Estimated by a model fitted to DFT

We ran ML-estimated r2SCAN+rVV10 on a cubic Na(110)/rhombohedral KPrS$_2$(10$\bar{1}$4) junction (remark: this method failed a lab check: work of separation) and found that its work of separation is 0.35 J/m².
We ran ML-estimated r2SCAN+rVV10 on P42/mnm MgF2(110) on R-3m KPrO2(0001) and found that its work of separation is 0.34 J/m².
When a cubic ThTe(100)/rhombohedral RbErS$_2$(10$\bar{1}$1) junction is calculated with ML-estimated r2SCAN+rVV10 (remark: this method failed a lab check: work of separation), the work of separation is 1.35 J/m².
When Pm-3m HoMg(110) on P4/mmm NbIr(110) is calculated with ML-estimated r2SCAN+rVV10, the work of separation is 3.47 J/m².
When a hexagonal Dy(0001)/hexagonal Ti$_2$AlN(0001) junction is calculated with ML-estimated r2SCAN+rVV10, the work of separation is 3.21 J/m².
When a hexagonal Hf(0001)/hexagonal BeO(10$\bar{1}$0) junction is calculated with ML-estimated r2SCAN+rVV10 (remark: this method failed a lab check: work of separation), the work of separation is 1.46 J/m².
We ran ML-estimated r2SCAN+rVV10 on a tetragonal Gd$_2$BiO$_2$(101)/trigonal Te(10$\bar{1}$0) junction (remark: this method failed a lab check: work of separation) and found that its work of separation is 0.94 J/m².
When a tetragonal VNi$_3$(112)/rhombohedral TlBiTe$_2$(10$\bar{1}$4) junction is calculated with ML-estimated r2SCAN+rVV10 (remark: this method failed a lab check: work of separation), the work of separation is 2.33 J/m².